Task: estimate the ML-r²SCANh result for Al1 Mo3 N1 O13 (Pbca, #61) (remark: without LO-TO splitting).
Answer: highest-frequency Γ mode without LO–TO splitting 1264 1/cm

Task: estimate the ML-r²SCAN+rVV10 result for Be1 Hg3 S4 (P-1, #2) (remark: without LO-TO splitting).
Answer: highest-frequency Γ mode without LO–TO splitting 528 1/cm

Task: estimate the ML-r²SCAN+rVV10 result for C7H5CsO5Se (P-1) (remark: without LO-TO splitting).
Answer: highest-frequency Γ mode without LO–TO splitting 3265 1/cm

Q: What does ML-r2SCAN give for Ge6 Mn6 Nb1 (P6/mmm, #191) (remark: without LO-TO splitting)?
A: The highest-frequency Γ mode without LO–TO splitting is 343 1/cm.

Q: What does ML-r2SCAN give for C1 Ca3 O5 (Ibca, #73) (remark: without LO-TO splitting)?
A: The highest-frequency Γ mode without LO–TO splitting is 1577 1/cm.

Q: What does ML-r²SCAN+rVV10 give for Mg2 Mn1 Se4 Sr1 (Immm, #71) (remark: without LO-TO splitting)?
A: The highest-frequency Γ mode without LO–TO splitting is 267 1/cm.

Task: estimate the ML-r2SCAN result for Eu2Ho5Ga4Ir6 (I4/mmm) (remark: without LO-TO splitting).
Answer: highest-frequency Γ mode without LO–TO splitting 209 1/cm

Task: estimate the ML-r2SCAN result for CaTiO3 (R-3m) (remark: without LO-TO splitting).
Answer: highest-frequency Γ mode without LO–TO splitting 794 1/cm

Task: estimate the ML-r²SCAN+rVV10 result for C15H16O5 (P-1, #2) (remark: without LO-TO splitting).
Answer: highest-frequency Γ mode without LO–TO splitting 3261 1/cm

Q: What does ML-r²SCAN+rVV10 give for Bi1 Ca2 I1 (F-43c, #219) (remark: without LO-TO splitting)?
A: The highest-frequency Γ mode without LO–TO splitting is 197 1/cm.

Task: estimate the ML-r2SCAN result for KMg2AuSe2O10 (Cm) (remark: without LO-TO splitting).
Answer: highest-frequency Γ mode without LO–TO splitting 901 1/cm

Task: estimate the ML-r²SCAN+U result for Ba1 Cr1 O3 (Pnma, #62) (remark: without LO-TO splitting).
Answer: highest-frequency Γ mode without LO–TO splitting 768 1/cm

Q: What does ML-r2SCAN give for Cs1 Ge2 Na1 (P2_1/c, #14) (remark: without LO-TO splitting)?
A: The highest-frequency Γ mode without LO–TO splitting is 268 1/cm.

Task: estimate the ML-r2SCAN result for K4 La4 O11 Te3 (P2_12_12_1, #19) (remark: without LO-TO splitting).
Answer: highest-frequency Γ mode without LO–TO splitting 714 1/cm

Q: What does ML-r2SCAN give for In1 S7 Sm3 Zn1 (P6_3, #173) (remark: without LO-TO splitting)?
A: The highest-frequency Γ mode without LO–TO splitting is 373 1/cm.

Task: estimate the ML-r2SCAN result for YP5O14 (P1) (remark: without LO-TO splitting).
Answer: highest-frequency Γ mode without LO–TO splitting 1382 1/cm

Q: What does ML-r²SCAN+rVV10 give for Ca3 Nb6 O11 (P-3m1, #164) (remark: without LO-TO splitting)?
A: The highest-frequency Γ mode without LO–TO splitting is 684 1/cm.

Q: What does ML-r2SCAN give for O12 Sc5 Y3 (I2_12_12_1, #24) (remark: without LO-TO splitting)?
A: The highest-frequency Γ mode without LO–TO splitting is 653 1/cm.

Task: estimate the ML-r²SCAN+rVV10 result for K3 O3 Sc1 (P2_1/c, #14) (remark: without LO-TO splitting).
Answer: highest-frequency Γ mode without LO–TO splitting 667 1/cm

Task: estimate the ML-r²SCAN+U result for Cu1 Nb18 O36 Ti5 (P1, #1) (remark: without LO-TO splitting).
Answer: highest-frequency Γ mode without LO–TO splitting 730 1/cm

Q: What does ML-r²SCAN+U give for F6 Ge1 Mn1 (Fm-3m, #225) (remark: without LO-TO splitting)?
A: The highest-frequency Γ mode without LO–TO splitting is 668 1/cm.

Q: What does ML-r²SCAN+rVV10 give for ZnIn2Se4 (zinc indium selenide) (I-42m, #121) (remark: without LO-TO splitting)?
A: The highest-frequency Γ mode without LO–TO splitting is 226 1/cm.

Task: estimate the ML-r2SCAN result for Ga1 Ir1 S3 (Pnma, #62) (remark: without LO-TO splitting).
Answer: highest-frequency Γ mode without LO–TO splitting 414 1/cm

Task: estimate the ML-r2SCAN result for Na2 O4 Pd3 (Immm, #71) (remark: without LO-TO splitting).
Answer: highest-frequency Γ mode without LO–TO splitting 564 1/cm

Task: estimate the ML-r²SCAN+U result for Ba1 F6 Mg1 V1 (P-31c, #163) (remark: without LO-TO splitting).
Answer: highest-frequency Γ mode without LO–TO splitting 511 1/cm

Task: estimate the ML-r²SCANh result for As1 Ca2 Ga1 O6 (P2_1/c, #14) (remark: without LO-TO splitting).
Answer: highest-frequency Γ mode without LO–TO splitting 789 1/cm

Q: What does ML-r²SCAN+U give for Co1 Mn2 O24 Sb6 Ti3 (Fd-3m, #227) (remark: without LO-TO splitting)?
A: The highest-frequency Γ mode without LO–TO splitting is 825 1/cm.

Q: What does ML-r2SCAN give for Ti3SeO8 (P2/m) (remark: without LO-TO splitting)?
A: The highest-frequency Γ mode without LO–TO splitting is 849 1/cm.

Task: estimate the ML-HSEsol result for Na4 S1 Se1 (P4/mmm, #123) (remark: without LO-TO splitting).
Answer: highest-frequency Γ mode without LO–TO splitting 249 1/cm

Q: What does ML-r2SCAN give for Ho3CuGeS7 (P63) (remark: without LO-TO splitting)?
A: The highest-frequency Γ mode without LO–TO splitting is 429 1/cm.

Q: What does ML-r²SCAN+U give for NaMg(SeO4)F·2H2O (P2_1/m, #11) (remark: without LO-TO splitting)?
A: The highest-frequency Γ mode without LO–TO splitting is 3732 1/cm.

Q: What does ML-r2SCAN give for Hf5 Sc6 Te6 (Pma2, #28) (remark: without LO-TO splitting)?
A: The highest-frequency Γ mode without LO–TO splitting is 248 1/cm.